These calculated values have been blurred a little, so none is exact

monoclinic ZrO2, nearest-neighbor pair of a H_i interstitial and a N atom occupying an O site | approximate HSE06 | 0/-2 level relative to the VBM 4.6 eV
α-Al2O3 (R-3c), C on Al's site next to C on O's site | approximate HSE06 (remark: the host may rearrange around C_Al–C_O(+4); a level of C_Al–C_O may be missing) | transition level above valence band (+4/+3) 1.59 eV
crystalline InGaZnO4, with Ga and Zn ordered in rows, In vacancy | approximate HSE06 | (-2/-3) level measured from the valence band maximum 0.99 eV
α-quartz SiO2, Ga on Si's site next to interstitial Na | approximate HSE06 (remark: the host may rearrange around Ga_Si–Na_i(-2); Ga_Si–Na_i(-2) may not be converged; some electrons of Ga_Si–Na_i(-2) may be the host's own) | 0/-2 thermodynamic level (from VBM) 7.17 eV
Y3Al5O12 (Ia-3d), Hf migration by the interstitial mechanism, garnet, charge +2 | approximate r2SCAN | diffusion barrier (in all three dimensions) 2.63 eV
monoclinic HfO2, Lu_Hf-Lu_Hf complex | approximate HSE06 (remark: the host may rearrange around Lu_Hf–Lu_Hf(+1); a lower state of Lu_Hf–Lu_Hf(+1) may be missing) | energy gain upon Lu_Hf(0) + Lu_Hf(+1) → Lu_Hf–Lu_Hf(+1) 1.31 eV
4H-SiC, one Cl atom in place of a host C atom next to an extra N atom between lattice sites | approximate HSE06 (remark: Cl_C–N_i(+2) is lower with its parts further apart; N_i can rearrange into a lower defect) | pair binding energy (Cl_C(+2) + N_i(0) → Cl_C–N_i(+2)) 1.27 eV
wurtzite AlN, Sc on Al's site next to Y on Al's site | approximate HSE06 | binding energy (Fermi level at mid-gap) -0.05 eV